Predictions of a model fitted to DFT for possibly hypothetical materials (not simulated directly):

ML-r2SCAN+rVV10 with HSE06 band edges predicts that a cubic SrTiO3(100)/hexagonal BN(0001) stack has a valence band discontinuity ΔEv (positive if higher in SrTiO3) of -0.1 eV.
ML-r2SCAN+rVV10 with HSE06 band edges gives a rhombohedral KErTe2(0001)/anti-Ruddlesden-Popper Ca4P2O(001) stack, lattice match 2 (remark: 4f levels left out) a valence band discontinuity ΔEv (positive if higher in KErTe2) of 1.0 eV.
ML-r2SCAN+rVV10 with HSE06 band edges gives C2/m Lu2Si2O7(010) on Fm-3m BaTe(100) a valence band discontinuity ΔEv (positive if higher in Lu2Si2O7) of -2.9 eV.
ML-r2SCAN+rVV10 with HSE06 band edges gives a cubic SrF2(111)/orthorhombic YBO3(100) stack a valence band discontinuity ΔEv (positive if higher in SrF2) of -2.4 eV.